rhombohedral SrTa$_4$In$_2$Ga in R-3m, No. 166; ML-r2SCAN; ε$_1$ at 633 nm 3.8
orthorhombic La$_6$NiPt$_5$ in Cmmm, No. 65; ML-r2SCAN; ε$_1$ at 633 nm 3.1
tetragonal Ag$_2$Au$_9$Ga in P4/mmm, No. 123; ML-r2SCAN; ε$_1$ at 633 nm -13.3
rhombohedral Y$_3$Rh$_4$In in R-3m, No. 166; ML-r2SCAN; ε$_1$ at 633 nm -2.7
trigonal Sr$_4$In$_4$MoPt$_{19}$ in P3, No. 143; ML-r2SCAN; ε$_1$ at 633 nm -4.3
Zr2Ni7 in C2/m; ML-r2SCAN; ε$_1$ at 633 nm -6.9
rhombohedral Sc$_4$PdAg$_2$Al in R-3m, No. 166; ML-r2SCAN; ε$_1$ at 633 nm -1.5
tetragonal CrCu$_4$Al$_2$ in I4/mmm, No. 139; ML-r2SCAN; ε$_1$ at 633 nm -1.9
monoclinic Sc$_6$AlAs$_2$Se$_3$ in C2/m, No. 12; ML-r2SCAN; ε$_1$ at 633 nm 2.5
monoclinic Au$_2$SbMn$_2$ in C2/m, No. 12; ML-r2SCAN; ε$_1$ at 633 nm -1.3
Zr5Sc6InGa3Cu4 in P-3m1; ML-r2SCAN; ε$_1$ at 633 nm 1.1
orthorhombic ScPd$_6$In$_5$ in Cmmm, No. 65; ML-r2SCAN; ε$_1$ at 633 nm -3.5
cubic Mn$_3$GeN in Pm-3m, No. 221; ML-r2SCAN; ε$_1$ at 633 nm -1.0
ScPd3Zn2 in P63/mmc; ML-r2SCAN; ε$_1$ at 633 nm -3.5
monoclinic Mg$_2$RhAl$_6$ in C2/m, No. 12; ML-r2SCAN; ε$_1$ at 633 nm -11.4
monoclinic AgGa$_3$Sb$_2$ in C2/m, No. 12; ML-r2SCAN; ε$_1$ at 633 nm -1.1